Estimates for ideal, clean interfaces

1. tetragonal NbP(001) deposited on tetragonal Gd2BiO2(001): ML-estimated r²SCAN+rVV10 work of separation W_sep 2.67 J/m^2
2. I-4 Cu2ZnSnS4(001) on F-43m BeSe(100): ML-estimated r²SCAN+rVV10 work of separation W_sep 1.83 J/m^2